Cu₃O(BO₃)F (#14) was studied in ML-HSE06, where its predicted band gap equals 3.49 eV.

Within ML-HSE06, RbAgSnBr₆ (#149) is found to have a predicted band gap of 2.35 eV.